Estimated by a model fitted to DFT

surrogate r2SCAN+rVV10 run on CoB(210) (Pnma)/TiAl(001) (P4/mmm) finished: separation work = 5.2 J m-2
surrogate r2SCAN+rVV10 run on Hf₅Te₄(100) (I4/m)/CdP₂(110) (Pna2₁) (remark: this method failed a lab check: work of separation) finished: separation work = 0.6 J m-2
surrogate r2SCAN+rVV10 run on ScN(100) (Fm3̄m)/WS₂(0001) (P6₃/mmc) finished: separation work = 0.5 J m-2
surrogate r2SCAN+rVV10 run on ThP(100) (Fm3̄m)/Ti₃AlC₂(0001) (P6₃/mmc) finished: separation work = 2.7 J m-2
surrogate r2SCAN+rVV10 run on ZrTe(101̄1) (P6̄m2)/ZrIr₃(111) (Pm3̄m) finished: separation work = 3.8 J m-2
surrogate r2SCAN+rVV10 run on Pm-3m YAg(100) on P63/mmc Ti(10-10) finished: separation work = 2.8 J m-2
surrogate r2SCAN+rVV10 run on P63/mcm Hf5Si3(10-11) on P21/c PrCuS2(001) (remark: this method failed a lab check: work of separation) finished: separation work = 2.2 J m-2
surrogate r2SCAN+rVV10 run on P63/mmc TiSe(10-10) on P-3m1 SrMg2Sb2(0001) (remark: this method failed a lab check: work of separation) finished: separation work = 0.4 J m-2
surrogate r2SCAN+rVV10 run on R-3m Bi4Se3(0001) on I4/mmm Bi2O2Se(103) (remark: this method failed a lab check: work of separation) finished: separation work = 0.4 J m-2
surrogate r2SCAN+rVV10 run on Ti₃SiC₂(0001) (P6₃/mmc)/LaRh(001) (Cmcm) finished: separation work = 3.3 J m-2
surrogate r2SCAN+rVV10 run on La(001) in contact with diamond-structured C(110) (remark: this method failed its lab check) finished: ideal work of separation (W_sep) = 3.8 J m-2
surrogate r2SCAN+rVV10 run on C(0001) (P6₃/mmc)/PtSe₂(0001) (P3̄m1) finished: separation work = 0.3 J m-2